Estimated by a model fitted to DFT

[estimated HSE06] alpha-quartz SiO2, lithium atom occupying a silicon site paired with an extra, interstitial potassium atom (remark: shallow levels aren't counted): transition level below conduction band (0/-1) = 4.81 eV